At the ML-r2SCAN level, Pd3Al4Au2 in Aem2 shows an unscreened Drude plasma frequency ħω_p of 5.71 eV.
At the ML-r2SCAN level, Ti3NiCo2 in P4/mmm shows an unscreened Drude plasma frequency ħω_p of 4.00 eV.
At the ML-r2SCAN level, LaMgIr in P4/nmm shows an unscreened Drude plasma frequency ħω_p of 3.42 eV.
According to ML-r2SCAN+rVV10, La2YInSb4 in P2/m has an unscreened Drude plasma frequency ħω_p of 1.85 eV.
According to ML-r2SCAN, Zn3SiPPd8 in R3m has an unscreened Drude plasma frequency ħω_p of 3.73 eV.
At the ML-r2SCAN level, Ir6AsGe in Pmm2 shows an unscreened Drude plasma frequency ħω_p of 4.03 eV.
According to ML-r2SCAN, ZrNb3SiSb3W in I4/m has an unscreened Drude plasma frequency ħω_p of 2.69 eV.
According to ML-r2SCAN, CaZrPt in P4/nmm has an unscreened Drude plasma frequency ħω_p of 3.70 eV.
At the ML-r2SCAN level, Ca2Pt7Zr12 in P-6 shows an unscreened Drude plasma frequency ħω_p of 1.93 eV.
According to ML-r2SCAN, Y2AuAg6Si4 in R-3m has an unscreened Drude plasma frequency ħω_p of 3.93 eV.
At the ML-r2SCAN level, Zr2NiAl in Amm2 shows an unscreened Drude plasma frequency ħω_p of 3.42 eV.
According to ML-r2SCAN, NbTa8Mo3 in P3m1 has an unscreened Drude plasma frequency ħω_p of 5.01 eV.